Machine-learning estimates, not calculations

silicon, S_Si substitutional defect paired with an extra Fe atom between lattice sites at nearest-neighbour distance by estimated HSE06 → pair binding energy at total charge +1 0.73 eV
zinc-blende AlAs, Ru interstitial in the 0 charge state by ML-r2SCAN → long-range migration barrier 1.08 eV
ferroelectric orthorhombic HfO2, Re on Hf's site next to interstitial H by ML-HSE06 → binding energy (positive if they attract) (Re_Hf(+1) + H_i(-1) → Re_Hf–H_i(0)) 0.65 eV
Y2O3, -3 state of Ti substituting Y and migrating via a Y vacancy, bixbyite by ML-estimated r2SCAN → diffusion barrier 2.65 eV
wurtzite AlN (space group P63mc), Mn on Al's site next to interstitial vanadium (V, which isn't a vacancy) by ML-predicted HSE06 → binding energy of the complex for Fermi energy at the valence band edge (positive = bound) -1.58 eV
wurtzite GaN, vacancy of N next to a vacancy of N by ML-predicted HSE06 → binding energy of the pair in charge state +4 -0.88 eV
4H-SiC, Ti on interstitial sites carrying total charge +3 by ML-r2SCAN → migration barrier 2.62 eV
β-Si3N4, substitutional C on the N site adjacent to the In_Si substitutional defect by estimated HSE06 → binding energy (positive if they attract) (C_N(+1) + In_Si(0) → C_N–In_Si(+1)) 0.94 eV
bulk 2H-WS2, extra, interstitial Co atom beside Nb replacing a W atom by ML-HSE06 → binding energy (positive if they attract) (Nb_W(-1) + Co_i(+1) → Nb_W–Co_i(0)) 0.59 eV
β-Ga2O3, interstitial Cu atom directly beside the Co interstitial by estimated HSE06 → binding energy of the pair in charge state 0 0.86 eV
CaF2 (space group Fm-3m), first-neighbour pair formed by Y on the Ca sublattice and a single Te atom replacing F by estimated HSE06 → stabilization energy of the pair in Te_F(+2) + Y_Ca(+1) → Te_F–Y_Ca(+3) -0.57 eV
zinc-blende GaSb (space group F-43m), 1NN complex of Be on the Ga sublattice with S at a site normally held by Sb by ML-estimated HSE06 → binding energy evaluated at mid-gap 0.33 eV
germanium, single Co interstitial and the Cl_i defect on neighbouring sites by surrogate HSE06 (remark: shallow levels aren't counted) → transition level above valence band (+2/+1) 0.35 eV
bixbyite In2O3 (space group Ia-3), interstitial O atom adjacent to a single C atom replacing O by ML-HSE06 (remark: shallow levels aren't counted) → transition level above valence band (+5/+4) 0.57 eV
h-BN, Re incorporated on the B sublattice paired with a vanadium interstitial defect by ML-predicted hybrid DFT (HSE06) → binding energy (energy released on pairing) for Re_B⁻¹ + vanadiumᵢ⁰ ⇌ (Re_B-vanadiumᵢ)⁻¹ 3.8 eV
2H-WSe2 (space group P63/mmc), Sr_W substitution paired with a Ti atom occupying a W site by estimated HSE06 (remark: shallow levels aren't counted) → transition level below conduction band (-1/-2) 0.51 eV